Surrogate-model predictions

At the ML-estimated r2SCAN+rVV10 level, cubic MgSc2S4 (100) with a cubic MgIn2S4 (100) overlayer shows an ideal work of separation (W_sep) of 1.85 J m⁻².
At the ML-estimated r2SCAN+rVV10 level, tetragonal Cu2HgGeS4 (110) with a cubic ZnTe (110) overlayer shows an ideal work of separation (W_sep) of 0.61 J m⁻².
At the ML-estimated r2SCAN+rVV10 level, tetragonal TiAl3 (101) with a cubic Pd3Sn (111) overlayer shows an ideal work of separation (W_sep) of 3.35 J m⁻².
According to ML-estimated r2SCAN+rVV10, Fm-3m Ag(110) on P-3m1 Ag2F(01-11) has an ideal work of separation (W_sep) of 1.62 J m⁻².
According to ML-estimated r2SCAN+rVV10, In(101) on La2SiO5(100) (X1 oxyorthosilicate structure) (remark: this method failed a lab check: a work of adhesion's change between two substrates) has a separation work of 0.73 J m⁻².
At the ML-estimated r2SCAN+rVV10 level, tetragonal Nb5Se4 (110) with a tetragonal CuAl2 (110) overlayer shows an ideal work of separation (W_sep) of 1.31 J m⁻².
At the ML-estimated r2SCAN+rVV10 level, hexagonal Sr (0001) with a cubic YB12 (100) overlayer shows an ideal work of separation (W_sep) of 2.26 J m⁻².
At the ML-estimated r2SCAN+rVV10 level, tetragonal Sn (101) with a tetragonal Pt2Si (101) overlayer shows an ideal work of separation (W_sep) of 2.12 J m⁻².
At the ML-estimated r2SCAN+rVV10 level, I4/mmm WSi2(001) on Cmcm SrSn(001) shows an ideal work of separation (W_sep) of 1.59 J m⁻².
According to ML-estimated r2SCAN+rVV10, Pm-3m ErMg(111) on P63mc PbI2(0001) (remark: this method failed a lab check: work of separation) has an ideal work of separation (W_sep) of 1.48 J m⁻².
According to ML-estimated r2SCAN+rVV10, the Au (001)–Nb2C (0001) interface (remark: this method has passed no lab check, and failed one on pairs that react) has a separation work of 4.22 J m⁻².
At the ML-estimated r2SCAN+rVV10 level, cubic Au (111) with a tetragonal Ta5Si3 (101) overlayer shows an ideal work of separation (W_sep) of 3.2 J m⁻².
According to ML-estimated r2SCAN+rVV10, rhombohedral Ni3S2 (10-11) with a cubic Pb (111) overlayer has an ideal work of separation (W_sep) of 1.17 J m⁻².
At the ML-estimated r2SCAN+rVV10 level, hexagonal Ti2GaC (0001) with a cubic RuAl (110) overlayer shows an ideal work of separation (W_sep) of 5.11 J m⁻².
At the ML-estimated r2SCAN+rVV10 level, orthorhombic ScAlN2 (100) [wurtzite (11-20)] with a hexagonal Cd (0001) overlayer (remark: this method failed a lab check: work of separation) shows an ideal work of separation (W_sep) of 1.15 J m⁻².
At the ML-estimated r2SCAN+rVV10 level, tetragonal AgAlS2 (103) with a tetragonal Pd4Se (100) overlayer (remark: this method failed a lab check: work of separation) shows an ideal work of separation (W_sep) of 2.02 J m⁻².
According to ML-estimated r2SCAN+rVV10, orthorhombic BaPd (010) with a hexagonal Ti2GaN (10-10) overlayer has an ideal work of separation (W_sep) of 1.13 J m⁻².
According to ML-estimated r2SCAN+rVV10, cubic SrSe (100) with a tetragonal Gd2BiO2 (001) overlayer (remark: this method failed a lab check: work of separation) has an ideal work of separation (W_sep) of 0.9 J m⁻².
At the ML-estimated r2SCAN+rVV10 level, Fm-3m Au(111) on Pm-3m RuAl(100) shows an ideal work of separation (W_sep) of 3.3 J m⁻².
According to ML-estimated r2SCAN+rVV10, Fm-3m Ni(111) on P42/mnm GeO2(100) (remark: this method failed a lab check: work of separation) has an ideal work of separation (W_sep) of 1.11 J m⁻².
According to ML-estimated r2SCAN+rVV10, tetragonal Ta2Si (211) with a tetragonal In (101) overlayer has an ideal work of separation (W_sep) of 2.43 J m⁻².
At the ML-estimated r2SCAN+rVV10 level, the Ag (001)–MgWO4 (010) interface (remark: this method failed a lab check: a work of adhesion's change between two substrates) shows a separation work of 0.58 J m⁻².
According to ML-estimated r2SCAN+rVV10, monoclinic Ni3Sn4 (20-1) with a hexagonal Sc5Ge3 (0001) overlayer has an ideal work of separation (W_sep) of 2.57 J m⁻².
At the ML-estimated r2SCAN+rVV10 level, Fd-3m LaMg2(111) on Fm-3m ZrO2(111) (remark: this method failed a lab check: work of separation) shows an ideal work of separation (W_sep) of 1.34 J m⁻².
According to ML-estimated r2SCAN+rVV10, orthorhombic AlGaN2 (100) [wurtzite (11-20)] with a hexagonal NiAs (10-10) overlayer (remark: this method failed a lab check: work of separation) has an ideal work of separation (W_sep) of 1.07 J m⁻².
At the ML-estimated r2SCAN+rVV10 level, Fm-3m HfB12(110) on Fm-3m GeTe(110) (remark: this method failed a lab check: work of separation) shows an ideal work of separation (W_sep) of 1.82 J m⁻².
At the ML-estimated r2SCAN+rVV10 level, Fm-3m HgPo(100) on P42/nmc ZrO2(100) (remark: this method failed a lab check: work of separation) shows an ideal work of separation (W_sep) of 0.54 J m⁻².
According to ML-estimated r2SCAN+rVV10, orthorhombic Ru5Si3 (100) with a cubic Ag (110) overlayer has an ideal work of separation (W_sep) of 2.64 J m⁻².
According to ML-estimated r2SCAN+rVV10, rhombohedral CaCO3 (10-14) with a hexagonal TaB2 (10-11) overlayer (remark: this method failed a lab check: work of separation) has an ideal work of separation (W_sep) of 0.72 J m⁻².
At the ML-estimated r2SCAN+rVV10 level, hexagonal CoSn (0001) with a tetragonal V5Si3 (101) overlayer shows an ideal work of separation (W_sep) of 4.54 J m⁻².
According to ML-estimated r2SCAN+rVV10, hexagonal ZrB2 (0001) with a cubic Co2MnGe (110) overlayer has an ideal work of separation (W_sep) of 4.59 J m⁻².
According to ML-estimated r2SCAN+rVV10, P-3m1 ZrTe2(0001) on Fd-3m MgCu2(110) has an ideal work of separation (W_sep) of 1.31 J m⁻².